Q: What does ML-r2SCAN give for Sn₁₅InMg₁₅BP₃₂ (P1)?
A: The static permittivity is 11.1.

Q: What does ML-r2SCAN give for ZnScLa (I4/mmm)?
A: The energy of formation is -0.23 eV/atom.

Task: estimate the ML-r2SCAN result for Y4GeAsTe2 (P2/m).
Answer: estimated band gap 0.00 eV

Q: What does ML-HSE06+SOC give for AlAs0.3125Sb0.6875/Al0.6875Ga0.3125As0.4375Sb0.5625 on In0.3125Ga0.6875As(110) (remark: this method failed a lab check)?
A: The electron barrier from the first layer into the second is 0.21 eV.

Task: estimate the ML-HSE06 result for a (10-17)-oriented hafnium(IV) selenide surface (R-3m) (from the bulk band edges).
Answer: ionization energy 5.91 eV

Q: What does ML-r2SCAN+rVV10 with HSE06 band edges give for the gadolinium scandate (001)/cubic copper(I) iodide (110) heterojunction (remark: 4f levels left out)?
A: The valence offset (film less substrate) is -1.81 eV.

Q: What does ML-r2SCAN give for bromine in copper at 850 K?
A: The free energy of segregation to grain boundaries is -1.10 eV.

Task: estimate the ML-r2SCAN+rVV10 result for amorphous aluminum tantalum oxynitride (Al₀.₆₂Ta₀.₃₈O₁.₁₄₄N₀.₄₉) (remark: a learned potential made the glass).
Answer: formation energy -2.54 eV/atom

Task: estimate the ML-r2SCAN+rVV10 result for ruthenium diselenide (100) deposited on aluminum phosphide (100) (remark: this method failed a lab check).
Answer: work of separation 1.64 J/m²

Q: What does ML-r2SCAN give for Sr2AuF6 (Cmce)?
A: The estimated band gap is 1.63 eV.

Task: estimate the ML-HSE06 result for Sn at the Ge position (SnGe) in wurtzite-derived cadmium germanium nitride (remark: further charges may be stable).
Answer: transition level above valence band (0/-1) 3.01 eV

Q: What does ML-r2SCAN give for GaInEu₂Sr (I4mm)?
A: The plasma frequency is 2.37 eV.

Task: estimate the ML model of the study of a defect (r2SCAN, against HSE06's band edges, with one trapped carrier's self-interaction removed) result for Si on Ga's site in Ca5Ga6O14 (Cmc21) (remark: further charges may be stable).
Answer: defect's formation energy in mid-gap, under the growth that favours it -0.76 eV

Q: What does ML-r2SCAN+rVV10 give for PtSn (10-10) deposited on silica (001) (P4₃2₁2) (remark: this method failed a lab check)?
A: The work of separation is 1.43 J/m².

Task: estimate the ML-r2SCAN+rVV10 result for C₆H₆CoO₆S (Pnma).
Answer: shear modulus 13.2 GPa

Q: What does ML-r2SCAN give for RaSr2CaF8 (P-1)?
A: The mean electron mass is 0.54 m_e.

Q: What does ML-r2SCAN give for Bi₁₆Ba₈O₄₇S (P2)?
A: The hole mass is 9.6 m_e.

Q: What does ML-r2SCAN+rVV10 with HSE06 band edges give for Fd-3m TiW(100) [bcc (100)] on P-421m AgYTe2(001) (remark: this method failed a lab check)?
A: The electron barrier is 0.36 eV.

Q: What does ML-r2SCAN with HSE06's shift give for a-Ge₀.₄₅Ag₀.₄₁As₀.₁₄ (remark: a learned potential made the glass; this method failed a lab check)?
A: The estimated Tauc gap is 0.53 eV.

Task: estimate the ML-r2SCAN result for amorphous gallium lanthanum scandium oxynitride (Ga₀.₇La₀.₁₆Sc₀.₁₄O₀.₈₁₄N₀.₄₅₈) (remark: a learned potential made the glass).
Answer: estimated gap with tail states 2.60 eV

Q: What does ML-r2SCAN give for the (111) surface of Na2MgF4 (Pbam)?
A: The surface energy is 0.59 J/m2.

Task: estimate the ML-r2SCANh result for Ca5GeP2 (P-3m1).
Answer: electronic permittivity 8.3

Q: What does ML-r2SCAN with HSE06 band edges give for a native Ag interstitial (Agᵢ) in LuAgTe₂ (P-3m1) (remark: further charges may be stable)?
A: The transition level above valence band (+1/0) is 1.17 eV.

Task: estimate the ML-r2SCAN+rVV10 with HSE06 band edges result for P-3m1 Co2AlSi2(11-20) on I41/a SrMoO4(001) (remark: this method failed a lab check).
Answer: electron barrier 0.78 eV